{"formula": "Pm-3m ThRh3(111) on P-3m1 CaMg2N2(0001)", "xc": "ML-r2SCAN+rVV10", "remark": "this method failed a lab check", "work of separation [J/m²]": 1.7}
{"formula": "Immm CsS(011) deposited on I4/mmm Ba₂SnO₄(001)", "xc": "ML-r2SCAN+rVV10", "remark": "this method failed a lab check", "work of separation [J/m²]": 0.3}
{"formula": "P2₁/c SrBiO₃(10-1) deposited on P6₃/mmc K₃P(0001)", "xc": "ML-r2SCAN+rVV10", "remark": "this method failed a lab check", "work of separation [J/m²]": 1.3}
{"formula": "I4/mmm In(110) deposited on Cmcm TiSi₂(021), coincidence cell 4", "xc": "ML-r2SCAN+rVV10", "remark": "this method failed a lab check", "work of separation [J/m²]": 1.5}